Machine-learning estimates for possibly hypothetical materials.

crystal & space group & system & method & energy of formation [eV] \\
\hline
Ba10Sr3Ag6Hg6 & Pc & neutral Sr vacancy, Sr-rich & ML-LDA & 1.42 \\
Sr₆Ca₂As₂Te₅ & R3̄m & neutral vacant tellurium site, Te-rich & ML-r²SCAN+rVV10 & 4.67 \\